Estimates from a network trained on simulations for real and hypothetical materials

| Compound | Symmetry | Theory | E_coh [eV/atom] |
|---|---|---|---|
| Fe3Cu4Ru | Pmma | ML-r2SCAN | 4.38 |
| cubic NaSrCoH6 | No. 216 | ML-r2SCAN | 2.85 |
| trigonal Bi4As2S3 | No. 164 | ML-r2SCAN+rVV10 | 3.06 |
| hexagonal ScCr6IrGe5 | No. 187 | ML-r2SCAN | 4.18 |
| tetragonal Ag2HfSeO5 | No. 129 | ML-r2SCAN | 4.62 |
| Pb4Ga4GeS12 | P-421c | ML-r2SCAN | 3.62 |
| orthorhombic La7Al2Zn2GaNi8 | No. 63 | ML-r2SCAN | 4.31 |
| tetragonal Hf2NbAu | No. 122 | ML-r2SCAN | 5.86 |
| Cs2Sr3Br8 | C2/m | ML-r2SCAN+rVV10 | 3.75 |
| orthorhombic Cs3Li10In2Sn14Pb9 | No. 65 | ML-r2SCAN+rVV10 | 2.89 |
| monoclinic Cs3Ac6Sb3Te8Se4 | No. 4 | ML-r2SCAN+rVV10 | 4.35 |
| orthorhombic Cu3MnO5 | No. 51 | ML-r2SCAN | 4.32 |
| orthorhombic ScMgOs | No. 63 | ML-r2SCAN | 4.95 |
| orthorhombic ZnBGeN3 | No. 33 | ML-r2SCAN | 4.85 |
| orthorhombic Ca2MgAsP | No. 36 | ML-r2SCAN | 3.71 |
| orthorhombic Na2Sr2HfCu | No. 62 | ML-r2SCAN | 2.51 |